Machine-learning estimates, not calculations

orthorhombic CsS(011)/tetragonal CuGaS₂(101); surrogate r2SCAN+rVV10; separation work 0.73 J/m^2
Cr(110) on NiSi2(110) (fluorite structure); surrogate r2SCAN+rVV10 (remark: this method has passed no lab check, and failed one on pairs that react); ideal work of separation (W_sep) 3.84 J/m^2
cubic BaS(100)/cubic PbTe(110); surrogate r2SCAN+rVV10; separation work 0.43 J/m^2
cubic Li₂AgSb(100)/tetragonal Ba₂SnO₄(001); surrogate r2SCAN+rVV10; separation work 0.84 J/m^2
trigonal MgBr₂(0001)/rhombohedral KLaO₂(0001); surrogate r2SCAN+rVV10; separation work 0.15 J/m^2
hexagonal Ru(0001)/rhombohedral RbLuS₂(0001); surrogate r2SCAN+rVV10 (remark: this method failed a lab check: work of separation); separation work 0.43 J/m^2
Pm-3m Ti3InN(110) on P21/m HfSe3(10-1); surrogate r2SCAN+rVV10 (remark: this method failed a lab check: work of separation); separation work 3.66 J/m^2
TiAl(101)–MoSi₂(001) interface; surrogate r2SCAN+rVV10 (remark: this method has passed no lab check, and failed one on pairs that react); ideal work of separation (W_sep) 3.54 J/m^2
cubic Na₂S(110)/rhombohedral BiFeO₃(112̄0); surrogate r2SCAN+rVV10; separation work 1 J/m^2
cubic YB₆(111)/rhombohedral Ba₃Nb₂O₈(0001); surrogate r2SCAN+rVV10 (remark: this method failed a lab check: work of separation); separation work 1.08 J/m^2
cubic YH₂(110)/rhombohedral Ti₅Al₂C₃(0001); surrogate r2SCAN+rVV10; separation work 1.9 J/m^2
P4/mmm FeNi(101) on Pmmn TaNi3(001); surrogate r2SCAN+rVV10; separation work 4.82 J/m^2